Crystal  Symmetry  Case  Theory  Remark  Result
film of InP(110) on TaN(10-11) (P-62m)  -  -  ML-r2SCAN+rVV10  this method failed a lab check  work of separation 1.6 J/m²
Cs3RbAl4F16  I41/a  -  ML-r2SCAN  -  electronic permittivity 2.0
non-crystalline Si10As35Se34S21  -  -  ML-r2SCAN+D3  a learned potential made the glass  estimated gap without tail states 1.9 eV
AmZn2Cd2B3O10  Cm  -  ML-HSE06  -  estimated band gap 2.8 eV
Cu  Fd-3m  neutral Cu vacancy, Cu-rich  ML-r2SCAN  -  formation energy 1.1 eV
P63/mmc Ti2InN(0001) on Pna21 MgSiN2(010)  -  -  ML-r2SCAN+rVV10 with HSE06 band edges  this method failed a lab check  electron barrier 2.3 eV
diamond(110) covered by VAu2  -  -  ML-r2SCAN with HSE06 band edges  this method failed a lab check  electron barrier 4.1 eV
Sr4Ca2Cl6O3  Cc  Cl and O on each other's sites, charge: 0  ML-r2SCAN+rVV10  -  energy to exchange two nearby atoms 1.6 eV
Zn0.25Cd0.75Te/HgTe on CdTe(001)  -  -  ML-HSE06 + SOC  this method failed a lab check  electron barrier from the first layer into the second -1.0 eV
CuCdSi3As5  Pca21  (010) surface, from the bulk band edges  ML-r2SCAN+rVV10  -  ionization potential 4.6 eV
BaB4N5H  P21/c  boron-site manganese  ML-r2SCAN with HSE06 band edges  further charges may be stable  transition level above valence band (0/-1) 2.5 eV
Ca2InNbO6  P21/c  at 300 K  ML-r2SCAN  -  isotopically pure lattice thermal conductivity 5 W/(m K)
Nb5W4Rh  P4/mmm  -  ML-r2SCAN  -  estimated band gap 0.0 eV
NaZn2In2Se5  P1  -  ML-HSEsol  -  estimated band gap 1.4 eV
Sc2Zn4Fe3GeSO16  P1  -  ML-r2SCAN+U  without LO-TO splitting  highest zone-center phonon 872 cm-1
GdBO2Se  Cmc21  oxygen-site fluorine  ML-r2SCAN with HSE06 band edges  further charges may be stable  transition level above valence band (0/-1) 2.7 eV
Mg3HgTe4  I-42m  Hg–Te exchange defect, charge: 0  ML-r2SCAN+rVV10  -  energy to exchange two nearby atoms 4.0 eV
CaCuSiSnP3  P21/m  -  ML-r2SCAN  -  static dielectric constant 21
GeS(100)/Cu2WS4(001) heterointerface  -  -  ML-r2SCAN+rVV10 with HSE06 band edges  -  valence offset (film less substrate) 1.2 eV
Al2Ni3Ag  P-3m1  -  ML-r2SCAN  -  formation energy -0.3 eV/atom
Mg14In3Si14Ir21  Pc  -  ML-PBEsol + SOC  -  resistivity at 300 K 47 μΩ cm
(010)-oriented Sr2LaGaS5 surface  Cmc21  from the bulk band edges  ML-r2SCAN  -  ionization potential 6.5 eV
Cu2CdSiSe4  Pc  -  ML-r2SCAN  -  static dielectric constant 11
Ca2C  R-3m  V_Ca migration, path: the easiest  ML-r2SCAN+rVV10 on a learned potential's paths  -  migration barrier 0.5 eV